Estimates for ideal, clean interfaces

Crystal & Theory & Remark & Work of separation [J/m²] \\
\hline
Pm-3m FeRh(100) on I4/m Ta4N5(001) & ML-r²SCAN+rVV10 & - & 3.6 \\
P-31c Ti6O(0001) on P42/mnm CoGa3(111) & ML-r²SCAN+rVV10 & - & 3.77 \\
film of Ti$_{2}$AlC(0001) (P6$_{3}$/mmc) on Ag$_{3}$Sn(100) (Pmmn) & ML-r²SCAN+rVV10 & - & 3.57 \\
film of Ti$_{5}$Si$_{3}$(10$\bar{1}$0) (P6$_{3}$/mcm) on Ti$_{5}$Te$_{4}$(100) (I4/m) & ML-r²SCAN+rVV10 & - & 1.72 \\
film of HfSi(210) (Pnma) on LaZn(100) (Pm$\bar{3}$m) & ML-r²SCAN+rVV10 & - & 2.45 \\
film of CrO$_{2}$(101) (P4$_{2}$/mnm) on TaAs$_{2}$(10$\bar{1}$) (C2/m) & ML-r²SCAN+rVV10 & - & 1.68 \\
Fm-3m Ag(111) on I-42d AgAlTe2(110) & ML-r²SCAN+rVV10 & this method failed a lab check: work of separation & 0.93 \\
film of Ti(0001) (P6$_{3}$/mmc) on ScAl$_{3}$(100) (Pm$\bar{3}$m) & ML-r²SCAN+rVV10 & - & 3.86 \\
film of Sn(100) (I4$_{1}$/amd) on BaMg$_{2}$P$_{2}$(10$\bar{1}$1) (P$\bar{3}$m1) & ML-r²SCAN+rVV10 & this method failed a lab check: work of separation & 0.69 \\
film of ZnAl$_{2}$Se$_{4}$(100) (I$\bar{4}$) on CsPbCl$_{3}$(100) (Pm$\bar{3}$m) & ML-r²SCAN+rVV10 & - & 0.26 \\
Ca(111)/RhSi(110) interface & ML-r²SCAN+rVV10 & this method has passed no lab check, and failed one on pairs that react & 2.56 \\
C2/m CuAl(001) on I-42d AgAlS2(101) & ML-r²SCAN+rVV10 & this method failed a lab check: work of separation & 1.4 \\
orthorhombic LaCrO3(110) on top of cubic LiBr(100) & ML-r²SCAN+rVV10 & - & 0.45 \\
CoAl(110)/polar orthorhombic hafnia-type ZrO$_{2}$(100) interface & ML-r²SCAN+rVV10 & this method failed a lab check: a work of adhesion's change between two substrates & 1.51 \\
film of LaSe(100) (Fm$\bar{3}$m) on Ca$_{4}$Al$_{6}$O$_{13}$(100) (I$\bar{4}$3m) & ML-r²SCAN+rVV10 & this method failed a lab check: work of separation & 1.19 \\
film of Zr$_{5}$Te$_{6}$(11$\bar{2}$0) (P$\bar{3}$m1) on HfS$_{3}$(001) (P2$_{1}$/m) & ML-r²SCAN+rVV10 & this method failed a lab check: work of separation & 1.13 \\
film of HfIr$_{3}$(111) (Pm$\bar{3}$m) on ZrTe$_{2}$(0001) (P$\bar{3}$m1) & ML-r²SCAN+rVV10 & - & 1.33 \\
P6/mmm FeSn(10-10) on Pm-3m SmRh(100) & ML-r²SCAN+rVV10 & - & 3.45 \\
film of NbIr(110) (P4/mmm) on RuB$_{2}$(110) (Pmmn) & ML-r²SCAN+rVV10 & - & 4.86 \\
P63mc GaN(11-20) on P42/m La2Pd2O5(100) & ML-r²SCAN+rVV10 & - & 1.44 \\
Ca(001)/LaPO$_{4}$(001) interface & ML-r²SCAN+rVV10 & this method failed a lab check: a work of adhesion's change between two substrates & 0.98 \\
film of Cu$_{6}$Sn$_{5}$(100) (C2/c) on La$_{2}$SiO$_{5}$(10$\bar{1}$) (P2$_{1}$/c) & ML-r²SCAN+rVV10 & this method failed a lab check: work of separation & 0.82 \\
film of AlAs(100) (F$\bar{4}$3m) on InP(110) (F$\bar{4}$3m) & ML-r²SCAN+rVV10 & - & 1.16 \\
C2/m As2Te3(001) on R3m Sb2TeSe2(0001) & ML-r²SCAN+rVV10 & - & 0.28 \\